Within ML-r2SCAN, PtGa26As27 (No. 216) is found to have an elastic modulus c12 of 54 GPa.
NaAgH2F4 (No. 160) was studied in ML-r2SCAN + SOC, where its r²SCAN energy gap with spin-orbit interaction equals 2.90 eV.
Within ML-r2SCAN, HgNa2FeO3 (Pmmn) is found to have an electron polaron binding energy of 82 meV.
Within ML-PBE0, BaSrZr3RuF20 (No. 1) is found to have a FM stabilisation energy against the most favourable competing order of 1 meV per magnetic atom.